Rough figures, taken from calculations and perturbed at random

With approximate DFT-HSE06, we obtain for a Lu–Li defect pair (Lu(Hf)–Li(i)) in monoclinic HfO2 (P2_1/c, no. 14) a complex binding energy (energy released on pairing) for Lu(Hf)^{×} + Li(i)^{•} -> (Lu(Hf)-Li(i))^{•} of -0.1 eV.
With approximate DFT-HSE06, we obtain for a Zn–vacancy defect pair (Zn(Ga)–v(Ga)) in AsGa (remark: Zn_Ga–v_Ga can rearrange into a lower defect; v_Ga can rearrange into a lower defect) a complex binding energy (energy released on pairing) for Zn(Ga)′ + v(Ga)′′′ -> (Zn(Ga)-v(Ga))′′′′ of -0.48 eV.
With approximate DFT-HSE06, we obtain for a Mg–vacancy defect pair (Mg(B)–v(B)) in zinc-blende BN (remark: Mg_B–v_B(+1) can rearrange into a lower defect; the host may rearrange around Mg_B–v_B(+1); Mg_B–v_B(0) can rearrange into a lower defect; Mg_B–v_B can rearrange into a lower defect) a (0/+1) defect level above the top of the valence band of 0.19 eV.
Calculations on a B–Sn defect pair (B(Si)–Sn(Si)) in α-quartz O2Si with approximate DFT-HSE06 (remark: the host may rearrange around B_Si–Sn_Si(+1)) yield a (0/+1) defect level above the top of the valence band of 0.55 eV.
Calculations on a C–C defect pair (C(Al)–C(O)) in α-Al2O3 with approximate DFT-HSE06 (remark: the host may rearrange around C_Al–C_O(+7); C_Al–C_O(+7) may not be converged; C_Al–C_O(+5) may not be converged; the host may rearrange around C_Al–C_O(+5); a level of C_Al–C_O may be missing) yield a (+5/+7) defect level above the top of the valence band of 0.27 eV.
Calculations on In diffusing interstitially in zircon-type O4SiZr (3+ charge state) with approximate DFT-r2SCAN yield a migration barrier height along [0 0 1] of 0.13 eV.
Calculations on Al on Zr's site next to F on O's site in HfZrO4 (Pc) (an ordered alloy) with approximate DFT-HSE06 yield a complex binding energy (energy released on pairing) for Fermi energy at the conduction band edge of 0.63 eV.
With approximate DFT-HSE06, we obtain for an O–O defect pair (O(Se)–O(Se)) in 2H-Se2W a complex binding energy (energy released on pairing) for neutral pair from neutral constituents of 0.44 eV.
With approximate DFT-HSE06, we obtain for vanadium diffusing interstitially in 3C-CSi (neutral charge state, unpaired electrons: 5) (remark: In r2SCAN, at the highest saddle, a mostly filled level lies 0.13 eV above the host's conduction edge, so with that method's gap the defect may not hold this charge there; If the spin changes on the way, to 3 unpaired electrons, the barrier in r2SCAN could be as low as 2.88 eV; If the spin changes on the way, to 3 unpaired electrons, the barrier in HSE06 could be as low as 2.90 eV; If the spin changes on the way, to 1 unpaired electrons, the barrier in r2SCAN in the smaller cell could be as low as 3.09 eV) a three-dimensional migration energy of 3.24 eV.
With approximate DFT-HSE06, we obtain for Ta diffusing interstitially in OZn (3+ charge state) (remark: In r2SCAN a form with the displaced host atom further from the guest, or the host further rearranged, lies up to 0.6 eV below the lowest compact form; In r2SCAN, at the highest saddle, a mostly filled level lies 0.18 eV above the host's conduction edge, so with that method's gap the defect may not hold this charge there) a (0 0 1) in-plane migration barrier of 1.52 eV.
With approximate DFT-HSE06, we obtain for a F–O defect pair (F(O)–O(i)) in bixbyite O3Y2 (remark: the host may rearrange around F_O–O_i(+1); F_O–O_i(-1) has rearranged away from the named sites) a (-1/+1) defect level above the top of the valence band of 1.69 eV.
Calculations on a C–F defect pair (C(O)–F(i)) in m-O2Zr with approximate DFT-HSE06 (remark: C_O–F_i(+3) can rearrange into a lower defect; C_O–F_i can rearrange into a lower defect; the host may rearrange around C_O(+4); F_i can rearrange into a lower defect) yield a complex binding energy (energy released on pairing) for C(O)^{••••} + F(i)′ -> (C(O)-F(i))^{•••} of 2.17 eV.